Neither calculated nor measured, every value below is a machine-learned model's estimate of what the named method would find. Some random noise has been added.

System: Gd3Si5 on Si(110) with Li at an interstitial site at the interface (remark: an idealized interface); functional: ML-estimated DFT (r2SCAN); interface segregation energy (referenced to the dopant inside the semiconductor, negative if the best interface site attracts it): -0.98 eV.
Using ML-estimated DFT (r2SCAN), we find that the dopant segregation energy (best interface site relative to the semiconductor interior, negative if the interface is preferred) for Ca on SiGe(110) with one Al atom in an interstitial position at the interface (remark: an idealized interface) is -2.4 eV.
Based on ML-estimated DFT (r2SCAN), the interfacial segregation energy for In on the Si sublattice located at the Si(001)/WNi4 (relaxed from COD 1523560) boundary (remark: an idealized interface) is estimated at about -1.4 eV.
Evaluating the segregation energy (minimum dopant energy over interface sites minus its energy within the semiconductor) for the Zn_Si substitutional defect where Mo meets Si(001) (remark: an idealized interface) with ML-estimated DFT (r2SCAN) gives about -1.8 eV.
The value we adopt for the ML-estimated DFT (r2SCAN) dopant segregation energy (positive if the dopant prefers the semiconductor interior to every interface site) of the Zn interstitial at the plane of contact between a-Al0.8Y0.2O1.5 and Ge(001) (remark: an idealized interface; a learned potential made the glass) is -2.3 eV.
